{"formula": "hexagonal CaPdSr", "sg": "P6_3mc, hexagonal", "case": "neutral Sr vacancy, Sr-rich limit", "xc": "ML-r²SCAN", "unrelaxed formation energy [eV]": 2.13}
{"formula": "cubic In2C3O9", "sg": "I2_13, cubic", "case": "neutral In vacancy, In-rich limit", "xc": "ML-r²SCAN", "unrelaxed formation energy [eV]": 11.5}
{"formula": "monoclinic Bi2RaO4", "sg": "C2/m, monoclinic", "case": "neutral Bi vacancy, Bi-rich limit", "xc": "ML-r2SCAN+rVV10", "unrelaxed formation energy [eV]": 7.5}
{"formula": "Ra5In4Te4S7", "sg": "Imm2", "case": "neutral In vacancy, In-rich", "xc": "ML-r2SCAN+rVV10", "unrelaxed formation energy [eV]": 4.96}
{"formula": "hexagonal AlAuMg", "sg": "P-62m, hexagonal", "case": "neutral Au vacancy, Au-rich limit", "xc": "ML-r²SCAN", "unrelaxed formation energy [eV]": 2.27}
{"formula": "NbPd4Cu5", "sg": "P-1", "case": "neutral Cu vacancy, Cu-rich", "xc": "ML-r²SCAN", "unrelaxed formation energy [eV]": 1.10}
{"formula": "Ba2SrC6O6N6", "sg": "R-3", "case": "neutral O vacancy, O-rich", "xc": "ML-r²SCAN", "unrelaxed formation energy [eV]": 5.4}
{"formula": "Sr3AgF3", "sg": "R-3", "case": "neutral F vacancy, F-rich", "xc": "ML-r²SCAN", "unrelaxed formation energy [eV]": 6.3}
{"formula": "tetragonal TlRbO2", "sg": "I-42d, tetragonal", "case": "neutral O vacancy, O-rich limit", "xc": "ML-r²SCAN", "unrelaxed formation energy [eV]": 2.25}
{"formula": "monoclinic Ta2Si2BRh3", "sg": "P2/m, monoclinic", "case": "neutral Rh vacancy, Rh-rich limit", "xc": "ML-r²SCAN", "unrelaxed formation energy [eV]": 2.60}
{"formula": "orthorhombic InZn2Y2", "sg": "Cmmm, orthorhombic", "case": "neutral Zn vacancy, Zn-rich limit", "xc": "ML-r²SCAN", "unrelaxed formation energy [eV]": 1.38}